Predictions of a model fitted to DFT for known or invented materials (not calculations).

With ML-r2SCAN+rVV10, we obtain for a rhombohedral Ag1 Gd1 S1 Te1(10-14) slab in No. 166 (from the bulk band edges) an E_vac − E_VBM of 5.2 eV.
Calculations on a NASICON-type magnesium titanium phosphate(0001) slab (from the bulk band edges) with ML-HSE06 yield an E_vac − E_VBM of 9.3 eV.